Learned estimates of DFT results (not simulated directly).

## BaMg₂ZnCd₂Sb₄ (No. 2)
ML-r2SCAN+rVV10 and r2SCAN results
α_e: 0.50

## FeAl6CrO12 (C2/c)
ML-r2SCAN+U results
FM stabilisation energy against the most favourable competing order: -11 meV per magnetic atom

## Gd₂BiO₂(103) grown on SrSn₂As₂(0001)
ML-r2SCAN+rVV10 results
contact potential difference Φ(film) − Φ(substrate): -0.07 eV

## LaOS(110) on Ag₂MoO₄(110)
ML-r2SCAN+rVV10 with HSE06 band edges results
conduction band offset of the film with respect to the substrate: 0.69 eV

## Y3Mn2Ga3FeCu3 (F-43m)
ML-DFT (r2SCAN) results
theoretical density: 6.63 g cm⁻³

## W₁₅Mo₁₆Pd (No. 216)
ML-DFT (r2SCAN) results
reflectance at the dip minimum: 55.2 %

## Sr₃GaSb₃ (No. 41)
ML-r2SCAN+rVV10 shifted to the HSE06 gap results
n(589 nm): 3.90

## Ca4HfPt5 (C2/m)
ML-DFT (r2SCAN) results
interband imaginary permittivity ε″ at 1.25 eV: 28.1